Source of all values: a machine-learned model estimating the named method's output, not calculations or measurements. Some random noise has been added.

Estimated pair dissociation energy (energy needed to split the neutral pair into isolated neutral defects) for InP with Cd occupying one In site sitting right next to interstitial Mo (ML-predicted HSE06): about 2.4 eV.
Evaluating the pair binding energy (neutral charge states, negative if unbound) for an interstitial Ni atom in the first coordination shell of the Mn-on-W substitution in bulk 2H-WS2 with ML-predicted HSE06 gives 1.2 eV.
Turning to CeO2 (Fm-3m) containing interstitial Fe and the vanadium-on-Ce substitution as nearest neighbours, the ML-predicted HSE06 pairing energy (isolated neutral defects minus neutral pair, positive if bound) amounts to 3.3 eV.
If ML-predicted HSE06 is used for the first-neighbour pair formed by a single Hf atom replacing Be and an interstitial Na atom in BeO, the resulting neutral complex binding energy is -0.1 eV.
For a system consisting of the Na_i defect in the first coordination shell of one F atom in place of a host Se atom in ZnSe, the ML-predicted HSE06 pair dissociation energy (energy needed to split the neutral pair into isolated neutral defects) is 1.5 eV.
For Al2O3 (R-3c) containing one S atom in an interstitial position and Cd substituting for Al as nearest neighbours, the binding energy (separated minus paired, all defects neutral) expected from ML-predicted HSE06 is 1.5 eV.
In the case of zinc-blende BAs containing N on the As sublattice and a single Pd atom replacing B as nearest neighbours (remark: all defects neutral), the defect-pair binding energy from ML-predicted HSE06 is 2.4 eV.
The predicted neutral complex binding energy for La substituting for Hf paired with an extra Au atom between lattice sites at nearest-neighbour distance in Hf0.5Zr0.5O2 in hafnia's polar orthorhombic form, with Hf and Zr in alternate (001) planes, using ML-predicted HSE06, is 1.5 eV.
Checked the ML-predicted HSE06 defect-defect binding energy for vanadium at an interstitial site in the first coordination shell of a single Nb interstitial in bulk 2H-WSe2 (remark: all defects neutral) and got 3.0 eV.
